Rough figures, taken from calculations and perturbed at random

approximate HSE run on baddeleyite-type HfO₂, substitutional Ca on the Hf site next to substitutional F on the O site (remark: the host may rearrange around Ca_Hf–F_O(+1); the host may rearrange around Ca_Hf(0)) finished: binding energy Eb (positive = bound) for (Ca_{Hf}-F_{O})• formed from Ca_{Hf}× + F_{O}• = 0.79 eV
approximate HSE run on beta-Ga2O3 (C2/m), Ca on Ga's site next to Hf on Ga's site finished: binding energy Eb (positive = bound) for n-type limit, EF = Ec = 0.65 eV
approximate HSE run on sapphire (Al₂O₃), substitutional Ga on the Al site next to substitutional N on the O site finished: binding energy Eb (positive = bound) for (Ga_{Al}-N_{O})′ formed from Ga_{Al}× + N_{O}′ = 0.2 eV
approximate HSE run on ordered Hf₀.₅Zr₀.₅O₂ (Pc, monoclinic), substitutional Al on the Zr site next to substitutional N on the O site, compositionally ordered alloy finished: binding energy Eb (positive = bound) for EF = Ev + Eg/2 = -0.19 eV
approximate HSE run on 4H-SiC (P6₃mc, hexagonal), substitutional F on the C site next to antisite Si on the C sublattice finished: binding energy Eb (positive = bound) for (F_{C}-Si_{C})• formed from F_{C}• + Si_{C}× = 1.45 eV